RhYGe₃ (I4mm); ML-r2SCAN; crystal binding energy relative to isolated atoms 4.92 eV/atom
La7Si2Ge2As5P4 (P4/m); ML-r2SCAN+rVV10; crystal binding energy relative to isolated atoms 5.13 eV/atom
TiSc₁₂CaAs₆Se₁₂ (C2/m); ML-r2SCAN; crystal binding energy relative to isolated atoms 5.00 eV/atom
Nd2NiGa5B (Ama2); ML-r2SCAN; crystal binding energy relative to isolated atoms 4.26 eV/atom
Cu₄Pd₃Ca₂ (Fmmm); ML-r2SCAN; crystal binding energy relative to isolated atoms 3.92 eV/atom
Mn₂PbBr₆ (C2/m); ML-r2SCAN+rVV10; crystal binding energy relative to isolated atoms 3.18 eV/atom
Ti₄Bi₂N₃ (P3̄m1); ML-r2SCAN; crystal binding energy relative to isolated atoms 5.42 eV/atom
GaCoFeV (F4̄3m); ML-r2SCAN; crystal binding energy relative to isolated atoms 4.44 eV/atom
LaAgTe2 (Cm); ML-r2SCAN+rVV10; crystal binding energy relative to isolated atoms 4.23 eV/atom
Ir₉Ru₂Zr (R3̄m); ML-r2SCAN; crystal binding energy relative to isolated atoms 7.12 eV/atom
ordered Sr₀.₅Ca₀.₅NbO₃ (R32); ML-r2SCAN; crystal binding energy relative to isolated atoms 6.44 eV/atom
HfAg₂K₂Te₄ (C222); ML-r2SCAN+rVV10; crystal binding energy relative to isolated atoms 3.61 eV/atom
NaGdCaS₃ (P1̄); ML-r2SCAN; crystal binding energy relative to isolated atoms 4.81 eV/atom
GaSiTe₃ (P3̄1m); ML-r2SCAN+rVV10; crystal binding energy relative to isolated atoms 3.24 eV/atom
GaMoTa (I4mm); ML-r2SCAN; crystal binding energy relative to isolated atoms 5.67 eV/atom
NiBa (P6₃/mmc); ML-r2SCAN+rVV10; crystal binding energy relative to isolated atoms 3.58 eV/atom
AlRu₆Ti₅ (Immm); ML-r2SCAN; crystal binding energy relative to isolated atoms 6.23 eV/atom
PdCoOs₂ (P4/mmm); ML-r2SCAN; crystal binding energy relative to isolated atoms 5.97 eV/atom
Mo₅InZnTa₃ (Cm); ML-r2SCAN; crystal binding energy relative to isolated atoms 5.68 eV/atom
Th₃Co₂O₈ (C2/c); ML-r2SCAN; crystal binding energy relative to isolated atoms 6.93 eV/atom
GaIn₄AlCa₂Se₁₁ (Pmn2₁); ML-r2SCAN; crystal binding energy relative to isolated atoms 3.60 eV/atom
ordered Ga₀.₅Al₀.₅Cl₂ (Pnna); ML-r2SCAN; crystal binding energy relative to isolated atoms 3.44 eV/atom
Co₅Mg₂Ba₂Sb₂O₁₈ (C2/c); ML-r2SCAN; crystal binding energy relative to isolated atoms 4.86 eV/atom
CuRh (R3̄m); ML-r2SCAN+rVV10; crystal binding energy relative to isolated atoms 4.92 eV/atom